Surrogate-model predictions for possibly hypothetical materials (not first-principles results)

At the ML-r2SCAN level, ZrTaPtBO8 (space group I-4m2) shows a bulk modulus of 253 GPa.
According to ML-r2SCAN, the lead molybdenum oxide PbMoO4 (space group C2/c) has a bulk modulus of 59 GPa.
At the ML-r²SCAN+U level, the chromium tungsten oxide Cr2W2O9 (space group R-3c) shows a bulk modulus of 207 GPa.
At the ML-r2SCAN level, Fe3ZrCo4 intermetallic (space group C2/m) shows a bulk modulus of 171 GPa.
At the ML-r2SCAN level, Th5Ge4As (space group Immm) shows a bulk modulus of 92 GPa.
According to ML-r²SCAN+rVV10, Rb3Ba3SiAg8HgTe16 (space group P-3m1) has a bulk modulus of 32.2 GPa.
According to ML-r²SCAN+rVV10, Sr4As (space group Cm) has a bulk modulus of 16.1 GPa.
At the ML-r2SCAN level, Na3SeH (space group Pm-3m) shows a bulk modulus of 28.1 GPa.